Properties predicted by machine learning for known or invented materials (not calculations)

1. interface of PbTiO3 with Ba0.5Sr0.5Sn0.5Ti0.5O3 (substrate: SrTiO3(001)): an ML model of a dielectric-dependent hybrid + SOC (remark: this method failed a lab check) ΔEc (Ba0.5Sr0.5Sn0.5Ti0.5O3 relative to PbTiO3) 1.40 eV
2. interface of KNbO3 with PbTi0.75Sn0.25O3 (substrate: SrTiO3(001)): an ML model of a dielectric-dependent hybrid + SOC (remark: this method failed a lab check) ΔEc (PbSn0.25Ti0.75O3 relative to KNbO3) 0.57 eV
3. interface of PbSnO3 with BaGe0.75Ti0.25O3 (substrate: Sr0.5Pb0.5ZrO3(001)): an ML model of a dielectric-dependent hybrid + SOC (remark: this method failed a lab check) ΔEc (BaTi0.25Ge0.75O3 relative to PbSnO3) -0.64 eV
4. β-Al0.75In0.5Ga0.75O3/β-Al1.5In0.5O3 on β-Al0.75In0.5Ga0.75O3(001): an ML model of a dielectric-dependent hybrid + SOC (remark: this method failed a lab check) ΔEc (β-Al1.5In0.5O3 relative to β-Al0.75In0.5Ga0.75O3) 0.71 eV